Properties predicted by machine learning for known or invented materials (not first-principles results):

monolayer GeS on Pt3Sn(111) | ML-r²SCAN+rVV10 with HSE06 band edges (remark: this method failed a lab check) | Schottky barrier Φ_n: 1.18 eV
monolayer InSe/ZrSiTe interface | ML-r²SCAN+rVV10 with HSE06 band edges (remark: this method failed a lab check) | Schottky barrier Φ_n: 0.86 eV
monolayer Bi₂Se₃/Co (0001) interface | ML-r²SCAN+rVV10 with HSE06 band edges (remark: this method failed a lab check) | Schottky barrier Φ_n: -0.80 eV
monolayer HfS₂/Ir (100) interface | ML-r²SCAN+rVV10 with HSE06 band edges (remark: this method failed a lab check) | Schottky barrier Φ_n: 0.67 eV
monolayer h-BN/RuO₂ (110) interface | ML-r²SCAN+rVV10 with HSE06 band edges (remark: this method failed a lab check) | Schottky barrier Φ_n: 3.91 eV
monolayer WSi₂N₄/NiTe₂ interface | ML-r²SCAN+rVV10 with HSE06 band edges (remark: this method failed a lab check) | Schottky barrier Φ_n: 1.59 eV
monolayer arsenene on Pb(111) | ML-r²SCAN+rVV10 with HSE06 band edges (remark: this method failed a lab check) | Schottky barrier Φ_n: 0.59 eV
monolayer PtTe2 on Pb(111) | ML-r²SCAN+rVV10 with HSE06 band edges (remark: this method failed a lab check) | Schottky barrier Φ_n: 0.62 eV
monolayer MoSi2N4 on TiN(100) | ML-r²SCAN+rVV10 with HSE06 band edges (remark: this method failed a lab check) | Schottky barrier Φ_n: -0.09 eV
monolayer Bi2Se3 on NbN(100) | ML-r²SCAN+rVV10 with HSE06 band edges (remark: this method failed a lab check) | Schottky barrier Φ_n: -0.86 eV
monolayer α-In2Se3 (octahedral In down) on Pd(111) | ML-r²SCAN+rVV10 with HSE06 band edges (remark: this method failed a lab check) | Schottky barrier Φ_n: -0.20 eV
monolayer GaTe on NiAl(110) | ML-r²SCAN+rVV10 with HSE06 band edges (remark: this method failed a lab check) | Schottky barrier Φ_n: 0.57 eV
monolayer GaSe/Ni (100) interface | ML-r²SCAN+rVV10 with HSE06 band edges (remark: this method failed a lab check) | Schottky barrier Φ_n: 0.94 eV
monolayer antimonene/NiAl (110) interface | ML-r²SCAN+rVV10 with HSE06 band edges (remark: this method failed a lab check) | Schottky barrier Φ_n: 0.67 eV
monolayer TiS3 on Ga(010) | ML-r²SCAN+rVV10 with HSE06 band edges (remark: this method failed a lab check) | Schottky barrier Φ_n: 0.18 eV
monolayer BiOBr on Nb(110) | ML-r²SCAN+rVV10 with HSE06 band edges (remark: this method failed a lab check) | Schottky barrier Φ_n: -0.67 eV
monolayer MoS₂/Mg (0001) interface | ML-r²SCAN+rVV10 with HSE06 band edges (remark: this method failed a lab check) | Schottky barrier Φ_n: 0.39 eV
monolayer ZrS3 on IrO2(110) | ML-r²SCAN+rVV10 with HSE06 band edges (remark: this method failed a lab check) | Schottky barrier Φ_n: 0.75 eV
monolayer Sb₂Te₃/Ag (111) interface | ML-r²SCAN+rVV10 with HSE06 band edges (remark: this method failed a lab check) | Schottky barrier Φ_n: -0.32 eV
monolayer h-BN/VS₂ interface | ML-r²SCAN+rVV10 with HSE06 band edges (remark: this method failed a lab check) | Schottky barrier Φ_n: 3.99 eV
monolayer SnS₂/Mg (101̄0) interface | ML-r²SCAN+rVV10 with HSE06 band edges (remark: this method failed a lab check) | Schottky barrier Φ_n: 0.41 eV
monolayer SnS₂/PdBi₂ interface | ML-r²SCAN+rVV10 with HSE06 band edges (remark: this method failed a lab check) | Schottky barrier Φ_n: 0.17 eV
monolayer WSe₂/AuAl₂ (111) interface | ML-r²SCAN+rVV10 with HSE06 band edges (remark: this method failed a lab check) | Schottky barrier Φ_n: 0.73 eV
monolayer MoS₂/Cu (111) interface | ML-r²SCAN+rVV10 with HSE06 band edges (remark: this method failed a lab check) | Schottky barrier Φ_n: 0.50 eV